Surrogate-model predictions

{"formula": "P2₁/m TaS₃(101̄)/P2/c ScTaO₄(010) stack", "xc": "ML-r²SCAN+rVV10", "remark": "this method failed a lab check: work of separation", "work of separation W_sep [J m-2]": 0.28}
{"formula": "Pnma PdSi(101) on P63/mmc PdTe(10-10)", "xc": "ML-r²SCAN+rVV10", "work of separation W_sep [J m-2]": 1.22}
{"formula": "P6̄2m TaN(101̄0)/Cmcm ScSi(111) stack", "xc": "ML-r²SCAN+rVV10", "work of separation W_sep [J m-2]": 3.11}
{"formula": "Fd-3m LaMg2(100) on Fm-3m Ir(100)", "xc": "ML-r²SCAN+rVV10", "work of separation W_sep [J m-2]": 4.38}
{"formula": "P63/mmc MnAs(10-10) on P-421m AgYTe2(101)", "xc": "ML-r²SCAN+rVV10", "remark": "this method failed a lab check: work of separation", "work of separation W_sep [J m-2]": 0.7}
{"formula": "RuAl(110) on LiTaO3(11−20) (lithium niobate structure)", "xc": "ML-r²SCAN+rVV10", "remark": "this method failed a lab check: a work of adhesion's change between two substrates", "work of separation W_sep [J m-2]": 1.95}
{"formula": "P4/mmm NbRu(101) on Pm-3m MgAg(100)", "xc": "ML-r²SCAN+rVV10", "work of separation W_sep [J m-2]": 2.66}
{"formula": "Im3̄m Na(110)/I4/mmm BaO₂(001) stack", "xc": "ML-r²SCAN+rVV10", "remark": "this method failed a lab check: work of separation", "work of separation W_sep [J m-2]": 0.54}
{"formula": "P6/mmm AlB₂(101̄1)/Fm3̄m PaAs(100) stack", "xc": "ML-r²SCAN+rVV10", "work of separation W_sep [J m-2]": 1.82}
{"formula": "Im3̄m W(110)/Fm3̄m ScB₁₂(111) stack", "xc": "ML-r²SCAN+rVV10", "work of separation W_sep [J m-2]": 6.69}
{"formula": "Pm-3m TmIn3(111) on P63mc GaN(0001)B", "xc": "ML-r²SCAN+rVV10", "remark": "this method failed a lab check: work of separation", "work of separation W_sep [J m-2]": 3.05}
{"formula": "P6/mmm YCu₅(101̄0)/I4̄2m NiSi₃P₄(101) stack", "xc": "ML-r²SCAN+rVV10", "remark": "this method failed a lab check: work of separation", "work of separation W_sep [J m-2]": 2.92}